Machine-learning estimates, not calculations

At the estimated r2SCAN level, the -1 state of interstitial I atoms in GeO2 (α-quartz) shows a migration barrier of 0.35 eV. At the ML-predicted HSE06 level, Cl on Si's site next to S on Si's site in diamond cubic Si (Fd-3m) (remark: shallow levels aren't counted) shows an energy of the +2/+1 transition above the valence band top of 0.56 eV. At the ML-HSE06 level, the C_O-I_N pair in sinoite (Si2N2O) (remark: shallow levels aren't counted) shows a location of ε(+2/+1) above the valence band edge of 1.62 eV. According to ML-predicted HSE06, the Cu_Zr-V_O complex in HfZrO4 (Pc) (an ordered alloy) (remark: shallow levels aren't counted) has a transition level above valence band (+2/+1) of 0.63 eV. At the estimated HSE06 level, the As_Zn-Nb_Zn complex in wurtzite ZnO shows a binding energy (positive if they attract) (between neutral defects) of -0.12 eV. According to surrogate HSE06, a complex of a S_Si substitution and interstitial H in 4H-SiC (P63mc) (remark: shallow levels aren't counted) has a (0/-1) level measured from the valence band maximum of 2.7 eV. At the ML-predicted HSE06 level, Cr at an interstitial site adjacent to substitutional Zn on the Ga site in β-Ga2O3 (remark: shallow levels aren't counted) shows a +3/+2 level, VBM-referenced of 0.29 eV. According to ML-HSE06, Be on B's site next to interstitial F in zinc-blende BAs has a binding energy of the -2 complex of -0.26 eV. According to surrogate HSE06, the Ga_Zn-P_Te pair in zinc-blende ZnTe has a complex binding energy for total charge 0 of 0.64 eV. According to ML-estimated HSE06, Si on F's site next to interstitial H in CaF2 (Fm-3m) (remark: shallow levels aren't counted) has a thermodynamic charge transition level (-1/-3) from the valence band of 8.02 eV. At the ML-estimated HSE06 level, the nearest-neighbour configuration of the Si_Cu substitutional defect and the N_O substitutional defect in cuprite Cu2O shows a pair binding energy at total charge +1 of 0.63 eV. According to ML-predicted HSE06, the Ba_Hf substitutional defect with a single Hf interstitial as its nearest neighbour in monoclinic HfO2 (remark: shallow levels aren't counted) has a -2/-3 thermodynamic level (from VBM) of 5.68 eV.